Machine-learning estimates, not calculations

{"compound": "P63/mmc CrSb(0001) on I4/mcm Mo2B(101)", "method": "ML-r²SCAN+rVV10", "interfacial work of separation [J m-2]": 3.6}
{"compound": "KCl(100) [Fm-3m]/PtS(001) [P42/mmc] junction", "method": "ML-r²SCAN+rVV10", "interfacial work of separation [J m-2]": 0.2}
{"compound": "Sn(100) bonded to TiB(101)", "method": "ML-r²SCAN+rVV10", "remark": "this method has passed no lab check, and failed one on pairs that react", "interfacial work of separation [J m-2]": 2.3}
{"compound": "Mg(0001) [P63/mmc]/NaF(100) [Fm-3m] junction", "method": "ML-r²SCAN+rVV10", "remark": "this method failed a lab check: work of separation", "interfacial work of separation [J m-2]": 0.2}
{"compound": "CaCd2As2(0001) [P-3m1]/AlP(110) [F-43m] junction", "method": "ML-r²SCAN+rVV10", "interfacial work of separation [J m-2]": 0.8}
{"compound": "MoP(10-11) [P-6m2]/Ir(111) [Fm-3m] junction", "method": "ML-r²SCAN+rVV10", "interfacial work of separation [J m-2]": 4.6}
{"compound": "Ni(111) [Fm-3m]/Na(111) [Im-3m] junction", "method": "ML-r²SCAN+rVV10", "interfacial work of separation [J m-2]": 1.5}
{"compound": "P63/mmc Pt2Si3(10-10) on P6/mmm YSi2(10-10)", "method": "ML-r²SCAN+rVV10", "interfacial work of separation [J m-2]": 1.9}
{"compound": "P-3m1 Ag2F(10-10) on Pa-3 PdAs2(110)", "method": "ML-r²SCAN+rVV10", "interfacial work of separation [J m-2]": 1.2}
{"compound": "Pb(111) bonded to Ni2Si(100)", "method": "ML-r²SCAN+rVV10", "remark": "this method has passed no lab check, and failed one on pairs that react", "interfacial work of separation [J m-2]": 1.8}
{"compound": "NiAl(110) on Al2O3(0001) (corundum structure)", "method": "ML-r²SCAN+rVV10", "remark": "this method failed a lab check: a work of adhesion's change between two substrates", "interfacial work of separation [J m-2]": 1.3}
{"compound": "P6/mmm TaB2(10-12) on P-3m1 Ag2F(01-11)", "method": "ML-r²SCAN+rVV10", "interfacial work of separation [J m-2]": 3}
{"compound": "P21/m PbTi3O7(100) on Fm-3m Ar(100)", "method": "ML-r²SCAN+rVV10", "interfacial work of separation [J m-2]": 0.2}
{"compound": "TaN(11-20) [P-62m]/Cu2SnTe3(010) [Imm2] junction", "method": "ML-r²SCAN+rVV10", "interfacial work of separation [J m-2]": 0.7}
{"compound": "P-3m1 ZrTe2(0001) on P-421m BaS3(001)", "method": "ML-r²SCAN+rVV10", "remark": "this method failed a lab check: work of separation", "interfacial work of separation [J m-2]": 0.2}
{"compound": "Im-3m W(110) on Cmcm SnSe(010)", "method": "ML-r²SCAN+rVV10", "remark": "this method failed a lab check: work of separation", "interfacial work of separation [J m-2]": 1.9}